# Approximate values from a learned model for materials that may not exist

ML-r2SCAN+rVV10 run on cubic ZnFe2O4(100)/olivine-type Ca2GeO4(010) interface (remark: this method failed a lab check) finished: work of interfacial separation = 2.08 J/m^2
ML-r2SCAN+rVV10 run on Im-3m Na(100) on I4/mmm BaO2(110) (remark: this method failed a lab check) finished: work of interfacial separation = 0.79 J/m^2
ML-r2SCAN+rVV10 run on orthorhombic YF3(010)/bcc Cr(110) interface, coincidence cell 2 (remark: this method failed a lab check) finished: work of interfacial separation = 1.13 J/m^2
ML-r2SCAN+rVV10 run on rhombohedral RbLaSe2(11-20)/cubic K2PtCl6(100) interface (remark: this method failed a lab check) finished: work of interfacial separation = 0.30 J/m^2
ML-r2SCAN+rVV10 run on Fm-3m Co2FeSi(110) on Fm-3m PbSe(110) (remark: this method failed a lab check) finished: work of interfacial separation = 1.47 J/m^2
ML-r2SCAN+rVV10 run on bcc Li(100)/tetragonal HgCdTe2(100) [zincblende (110)] interface, coincidence cell 3 (remark: this method failed a lab check) finished: work of interfacial separation = 1.51 J/m^2
ML-r2SCAN+rVV10 run on hexagonal Ru(10-10)/cubic LiBr(100) interface (remark: this method failed a lab check) finished: work of interfacial separation = 0.77 J/m^2
ML-r2SCAN+rVV10 run on hexagonal AlN(10-10)/tetragonal LaCuOSe(101) interface (remark: this method failed a lab check) finished: work of interfacial separation = 1.41 J/m^2
ML-r2SCAN+rVV10 run on hexagonal ZrB2(10-11)/rhombohedral CsICl2(01-12) interface (remark: this method failed a lab check) finished: work of interfacial separation = 1.46 J/m^2
ML-r2SCAN+rVV10 run on orthorhombic Sb2S3(100)/rhombohedral RbTbSe2(0001) interface (remark: this method failed a lab check) finished: work of interfacial separation = 0.28 J/m^2
ML-r2SCAN+rVV10 run on hexagonal Zr(10-11)/fcc Pb(111) interface (remark: this method failed a lab check) finished: work of interfacial separation = 2.37 J/m^2
ML-r2SCAN+rVV10 run on rhombohedral Bi2Te2Se(0001)/monoclinic V2O5(001) interface (remark: this method failed a lab check) finished: work of interfacial separation = 0.27 J/m^2
ML-r2SCAN+rVV10 run on 1T'-MoTe2(001)/orthorhombic LaGaO3(100) interface, coincidence cell 2 (remark: this method failed a lab check) finished: work of interfacial separation = 0.39 J/m^2
ML-r2SCAN+rVV10 run on P-3m1 HfS2(0001) on P4mm BaTiO3(100) (remark: this method failed a lab check) finished: work of interfacial separation = 0.44 J/m^2
ML-r2SCAN+rVV10 run on cubic CdSe(100)/trigonal BaMg2Bi2(10-11) interface (remark: this method failed a lab check) finished: work of interfacial separation = 0.80 J/m^2
ML-r2SCAN+rVV10 run on P63/mmc PtSb(10-11) on C2/c Li3TaO4(001) (remark: this method failed a lab check) finished: work of interfacial separation = 0.81 J/m^2
ML-r2SCAN+rVV10 run on P63/mmc Ru(0001) on R-3m Bi(01-12) (remark: this method failed a lab check) finished: work of interfacial separation = 2.24 J/m^2
ML-r2SCAN+rVV10 run on cubic C(100)/cubic ThN(100) interface (remark: this method failed a lab check) finished: work of interfacial separation = 3.66 J/m^2
ML-r2SCAN+rVV10 run on orthorhombic Ag2SeO4(001)/wurtz-stannite Cu2HgSiSe4(010) interface (remark: this method failed a lab check) finished: work of interfacial separation = 0.60 J/m^2
ML-r2SCAN+rVV10 run on cubic SrPd2(111)/monoclinic Zn2V2O7(021) interface, coincidence cell 3 (remark: this method failed a lab check) finished: work of interfacial separation = 1.95 J/m^2
ML-r2SCAN+rVV10 run on hexagonal Hf2S(0001)/SnSe(010) (Cmcm) interface, coincidence cell 2 (remark: this method failed a lab check) finished: work of interfacial separation = 2.63 J/m^2
ML-r2SCAN+rVV10 run on orthorhombic SrCaGe(100)/monoclinic Gd3BiO3(100) interface (remark: this method failed a lab check) finished: work of interfacial separation = 1.20 J/m^2
ML-r2SCAN+rVV10 run on hexagonal Zr(10-11)/tetragonal NbAs(001) interface (remark: this method failed a lab check) finished: work of interfacial separation = 4.42 J/m^2
ML-r2SCAN+rVV10 run on cubic InP(110)/orthorhombic LaFeO3(100) interface (remark: this method failed a lab check) finished: work of interfacial separation = 1.15 J/m^2